Rough figures, taken from calculations and perturbed at random.

With exchange and correlation described by approximate HSE06, the association energy (isolated defects minus complex) for neutral defects for a V(S)-Ta(Mo) pair in molybdenite (molybdenum(IV) sulfide) (P6_3/mmc, No. 194) is about 0.53 eV.
In approximate HSE06, the association energy (isolated defects minus complex) for neutral defects associated with a Mg(Al)-F(O) pair in theta-aluminium oxide is about 6.63 eV.
For a H(i)-Se(As) pair in zinc blende gallium monoarsenide, the association energy (isolated defects minus complex) for neutral defects expected from approximate HSE06 is 1.13 eV.
Note that the approximate HSE06 association energy (isolated defects minus complex) for neutral defects for Ge on Si's site next to P on Si's site in 4H-SiC (P63mc) is about -0.4 eV.
In the case of S on P's site next to S on P's site in zinc-blende GaP (F-43m) (remark: the host may rearrange around S_P–S_P(0)), the association energy (isolated defects minus complex) for neutral defects from approximate HSE06 is about 1.22 eV.
Note on a Sn(Ge)-C(Ge) pair in α-germanium: association energy (isolated defects minus complex) for neutral defects with approximate HSE06 is about 0.0 eV.
When La on Hf's site next to Mg on Hf's site in HfZrO4 (Pc, an ordered alloy) (remark: the host may rearrange around Mg_Hf(0)) is treated with approximate HSE06, the association energy (isolated defects minus complex) for neutral defects is about 1.7 eV.
The approximate HSE06 value of the association energy (isolated defects minus complex) for neutral defects for O on P's site next to O on P's site in zinc-blende InP (F-43m) is about 0.90 eV.
